Values estimated by a neural network (not first-principles results)

With ML-r2SCANh, we obtain for LaInO3 (P21/m) an ε_inf of 3.77.
With ML-HSE06 hybrid DFT, we obtain for BaCaMgSbP (Cmc21) an ε_inf of 8.1.
With ML-HSE06, on the structure from r2SCAN+U, we obtain for the barium strontium copper oxide Ba3SrCuO5 (P4/nmm) an ε_inf of 3.99.
Calculations on the scandium tantalum sulfide ScTaS4 (C2/m) with ML-HSE06 hybrid DFT yield an ε_inf of 8.9.
Calculations on the platinum aluminum niobium sulfide PtAlNbS6 (P42nm) with ML-r2SCAN meta-GGA yield an ε_inf of 11.4.
With ML-r2SCAN meta-GGA, we obtain for Mg2HgTeS2 (Pmc21) an ε_inf of 5.57.
Calculations on Ba3CO5 (Ccc2) with ML-r2SCAN meta-GGA yield an ε_inf of 3.29.
Calculations on GeSeS (I212121) with ML-r2SCAN meta-GGA yield an electronic dielectric permittivity ε_el (r2SCAN meta-GGA) of 6.03.
Calculations on the calcium holmium niobium oxide Ca2HoNbO6 (P21/c) with ML-r2SCANh yield an ε_inf of 4.10.
With ML-HSE06 hybrid DFT, we obtain for Sr2SiO4 (strontium orthosilicate) (Pnma) an ε_inf of 2.76.
Calculations on La2Te2O9 (P-1) with ML-HSE06 hybrid DFT yield an ε_inf of 3.66.
Calculations on BaV4O8 (C2/m) with ML-HSE06 hybrid DFT yield an ε_inf of 4.44.
Calculations on CaBiTaO5 (P21/c) with ML-r2SCAN and HSE06 yield an ε_inf of 4.23.
Calculations on the strontium yttrium telluride SrY2Te4 (P2/m) with ML-HSE06 hybrid DFT yield an ε_inf of 6.65.
Calculations on BeAl2O4 (R-3) with ML-HSE06 hybrid DFT yield an ε_inf of 2.61.
Calculations on the strontium yttrium molybdenum oxide Sr2Y4MoO12 (Amm2) with ML-r2SCAN meta-GGA yield an electronic dielectric permittivity ε_el (r2SCAN meta-GGA) of 4.03.
With ML-r2SCAN meta-GGA, we obtain for the lithium zinc indium oxide LiZn2InO4 (I4/mmm) an electronic dielectric permittivity ε_el (r2SCAN meta-GGA) of 4.43.
With ML-HSEsol, we obtain for Cs2B2S7 (C2/c) an ε_inf of 3.62.
Calculations on BiCrBPTe6 (R3) with ML-r2SCAN meta-GGA yield an electronic dielectric permittivity ε_el (r2SCAN meta-GGA) of 15.4.
Calculations on intermetallic TiGdIn (F-43m) with ML-r2SCAN meta-GGA yield an ε_inf of 20.6.
With ML-HSE06 hybrid DFT, we obtain for PO(SeO3) (P21/c) an ε_inf of 3.07.
With ML-r2SCAN meta-GGA, we obtain for the silver barium aluminum selenide AgBa2AlSe4 (I-42m) an electronic dielectric permittivity ε_el (r2SCAN meta-GGA) of 5.81.
Calculations on PdTiCl6 (Fdd2) with ML-r2SCAN meta-GGA yield an electronic dielectric permittivity ε_el (r2SCAN meta-GGA) of 4.27.
With ML-HSE06 hybrid DFT, we obtain for the holmium niobium oxide Ho5Nb2O12 (C2/m) an ε_inf of 4.37.